Machine-learning estimates, not calculations

germanium, Bi on Ge's site next to interstitial Fe; estimated HSE06; Fermi-level-dependent binding energy at the conduction band's bottom: 0.05 eV
monoclinic ZrO2 (P21/c), Ba_Zr-Cu_Zr pair; ML-HSE06; pair binding energy at total charge 0: 1.76 eV
α-Al2O3, Ca on the Al sublattice directly beside W occupying one Al site; surrogate HSE06; charge-conserving binding energy for Ca_Al(-1) + W_Al(+2) → Ca_Al–W_Al(+1): 1.03 eV
3C-SiC, nearest-neighbour configuration of Be at a site normally held by Si and the F_Si substitutional defect; ML-predicted HSE06 (remark: shallow levels aren't counted); +1/0 level, VBM-referenced: 1.14 eV
Hf0.5Zr0.5O2 in hafnia's polar orthorhombic form, with Hf and Zr in alternate (001) planes, C_Hf-Co_i pair; estimated HSE06 (remark: shallow levels aren't counted); ε(0/-1) referenced to the valence band edge: 3.96 eV
α-quartz SiO2 (P3221), Cu interstitial paired with a K atom at an interstitial site; estimated HSE06 (remark: shallow levels aren't counted); +3/+2 thermodynamic level (from VBM): 0.94 eV
bulk 2H-WS2, complex of Cl substituting for S and F substituting for S at nearest-neighbour separation; surrogate HSE06; complex binding energy, Cl_S(+1) + F_S(0) → Cl_S–F_S(+1): 0.25 eV
diamond cubic Si (Fd-3m), Au at a site normally held by Si and Pd at a site normally held by Si side by side; ML-estimated HSE06 (remark: shallow levels aren't counted); ε(+1/0) − E_V: 0.33 eV